# Machine-learning estimates for materials that may not exist (not simulated directly)

When Ra7Hf7Sc2Ge2O28 (space group I4/mcm) is calculated with ML-DD-r²SCANH with spin-orbit coupling, the estimated bandgap is 6.10 eV.